Properties predicted by machine learning

With ML-r2SCAN, we obtain for orthorhombic KBa3HfFe7S12 (space group Imm2) an effective mass (holes) of 10.8 m_e.
With ML-r2SCAN, we obtain for Sc2Ge4CO11 (space group Pm-3m) an effective mass (holes) of 2.47 m_e.
With ML-r2SCAN+rVV10, we obtain for cubic ordered K0.5Li0.5AgI2 (space group P-43n) an effective mass (holes) of 0.98 m_e.
Calculations on PbSnCl4 (space group P21/c) with ML-r2SCAN+rVV10 yield an effective mass (holes) of 1.15 m_e.
Calculations on monoclinic SrNaScSe3 (space group C2) with ML-r2SCAN yield an effective mass (holes) of 0.75 m_e.
With ML-r2SCAN, we obtain for orthorhombic SrLaMgSbO6 (space group Fmmm) an effective mass (holes) of 2.02 m_e.
With ML-r2SCAN+rVV10, we obtain for monoclinic C13H11F2As3O3 (space group P21) an effective mass (holes) of 7.2 m_e.
Calculations on In2SiTe5 (space group C2) with ML-r2SCAN+rVV10 yield an effective mass (holes) of 0.63 m_e.
With ML-r2SCAN, we obtain for triclinic ordered Ba0.5Ca0.5FeAuO4 (space group P1) an effective mass (holes) of 2.58 m_e.
With ML-r2SCAN+rVV10, we obtain for monoclinic Y2MgSe4 (space group C2/m) an effective mass (holes) of 0.78 m_e.
With ML-r2SCAN, we obtain for KNb(AsO4)2 (space group C2/m) an effective mass (holes) of 4.4 m_e.
With ML-r2SCAN, we obtain for tetragonal ZnSeI4 (space group I-4) an effective mass (holes) of 2.34 m_e.
Calculations on Ca2SiO4 (space group P21/c) with ML-r2SCAN yield an effective mass (holes) of 6.3 m_e.
With ML-r2SCAN+U, we obtain for BiInTeO6 (space group P-31c) an effective mass (holes) of 0.72 m_e.
Calculations on triclinic BaLa2(SeO6)(O2) (space group P-1) with ML-r2SCAN yield an effective mass (holes) of 4.0 m_e.
Calculations on Mg6La2Fe4S15 (space group Pm) with ML-r2SCAN+U yield an effective mass (holes) of 2.09 m_e.